Within an ML model of the study of adsorption in HSE06+D4 (starting from r²SCAN's structures), a (102)-oriented surface of AgCa2GaTe4 [I-42m, no. 121] is found to have an adsorption energy of CO by HSE06+D4 of -0.49 eV. the LaPd5–c-BN(001) interface was studied in ML-r²SCAN with HSE06 band edges (remark: this method failed a lab check), where its electron barrier equals 3.97 eV. magnesium tellurite [Pnma, no. 62] was studied in ML-PBEsol, where its shear modulus equals 60 GPa. CuAu(101)/S-terminated 211 MAX-type Ti2SC(0001) was studied in ML-r²SCAN+rVV10 (remark: this method failed a lab check), where its work of separation equals 1.58 J/m². Within ML-r²SCAN+D4, the (001) surface of Bi2P2O5S [Cmce] is found to have an ionization potential of 5.31 eV. a-Ta21.7Ge5.3Zr2.7O70.3 was studied in ML-r²SCAN+rVV10 (remark: a learned potential made the glass), where its Young's modulus equals 89 GPa. Within an ML model of a dielectric-dependent hybrid + spin-orbit coupling, the interface of β-Al0.75In0.5Ga0.75O3 with β-(Al0.125Ga0.875)2O3, coherently strained to (001)-oriented β-AlIn0.5Ga0.5O3 (remark: this method failed a lab check) is found to have a hole barrier from the first layer into the second of 0.02 eV. Ag2NO6V [P-1, no. 2] was studied in ML-HSE06, where its estimated band gap equals 3.10 eV. Within an ML model of a learned potential, amorphous As55Ta30La15 oxide is found to have a density of 5.17 g/cm³. Pd2Te5 (2L) was studied in ML-r²SCAN+rVV10 (remark: this method failed a lab check), where its work of separation equals 0.611 J/m². Within an ML model of an optimally tuned hybrid, BiCLuO [Pa-3, no. 205] is found to have an estimated band gap of 1.04 eV. Within ML-DD-RSH-CAM, Br on S's site in Rb2S2 [P-62m] (remark: further charges may be stable) is found to have a transition level above valence band (+1/0) of 1.74 eV. Within ML-r²SCAN+rVV10, a neutral sulfur vacancy (V_S) in Cu2GaS4Sc [I-4, no. 82] (sulfur chemical potential at its upper limit) is found to have a formation energy of 3.28 eV. Te on Si's site in RaSr2MgSi2O8 [P-3] was studied in ML-r²SCAN with HSE06 band edges (remark: further charges may be stable), where its transition level above valence band (+1/0) equals 2.83 eV. Within ML-r2SCAN, Sr2Nd2Cr3WO12 [C2/m] (remark: 4f levels left out) is found to have an estimated band gap of 0.61 eV. Within ML-r²SCAN+rVV10, Al2CuInO6 [P6_3/mcm, no. 193] is found to have a formation energy of -2.24 eV per atom. Ti(0001) on SrF2(110) (fluorite structure) was studied in ML-r²SCAN+rVV10 (remark: this method failed a lab check), where its work of separation equals 0.93 J/m². Within ML-r²SCAN+rVV10, AgCa2F8La [Cc, no. 9] is found to have a formation energy of -3.78 eV per atom. the interface of YLuO3 with KNbO3, coherently strained to (001)-oriented SrTiO3 was studied in an ML model of a dielectric-dependent hybrid + spin-orbit coupling (remark: this method failed a lab check), where its electron barrier from the first layer into the second equals -3.88 eV. cubic TiRu(100) on top of cubic CoSi2(111) was studied in ML-r²SCAN+rVV10 (remark: this method failed a lab check), where its work of separation equals 4.63 J/m². The dilute limit of Al doping in bcc magnesium metal was studied in ML-r2SCAN, where its heat of solution from its element equals 0.04 eV. AlGeP [R3m, no. 160] was studied in ML-HSE06, where its electronic permittivity equals 9.6. Within ML-r2SCAN, a (012)-oriented surface of Al16Ca3O28Sr [P2, no. 3] is found to have a surface energy of 1.57 J/m². Within an ML model of the study of a defect (r²SCAN+rVV10, against HSE06's band edges), an iridium-for-ruthenium substitution (Ir_Ru) in GeRuS3 [C2/m, no. 12] (remark: further charges may be stable) is found to have a defect's formation energy in mid-gap, under the growth that favours it of 0.44 eV. cubic LiBr(100) on top of orthorhombic FeP2(010) was studied in ML-r²SCAN+rVV10 (remark: this method failed a lab check), where its work of separation equals 0.30 J/m². A (100)-oriented surface of AlCs4GaSb2Te2 [C2, no. 5] was studied in ML-r2SCAN, where its ionization potential equals 2.46 eV. Within ML-r2SCAN, a (10-10)-oriented surface of Ge2MgRh [P3m1, no. 156] is found to have a work function of 4.01 eV. the interface of β-(Al0.75In0.25)2O3 with β-Al0.5In0.25Ga1.25O3, coherently strained to (001)-oriented β-Al0.25In0.25Ga1.5O3 was studied in an ML model of a dielectric-dependent hybrid + spin-orbit coupling (remark: this method failed a lab check), where its hole barrier from the first layer into the second equals -0.36 eV. Within ML-r²SCAN+U, O28SiTi7V8 [P1, no. 1] is found to have a mean electron effective mass of 16.0 electron masses. Within ML-r2SCAN, Bi6O18Zn5 [R3m, no. 160] is found to have a formation energy of -1.16 eV per atom. Within ML-HSE06, a titanium vacancy (V_Ti) in O4ThTi [I4_1/a, no. 88] (remark: further charges may be stable) is found to have a transition level above valence band (+1/0) of 1.76 eV. Ba6In2MnS5Se3Te2 [P-1, no. 2] was studied in ML-r²SCAN+rVV10 and PBEsol+U, where its electronic permittivity equals 6.18.